{"formula": "Ce3FePdRh3O14", "sg": "No. 2", "case": "at 300 K", "xc": "ML-r2SCAN+U", "lattice thermal conductivity including grain-boundary scattering (100 nm grains) [W/mK]": 4.22}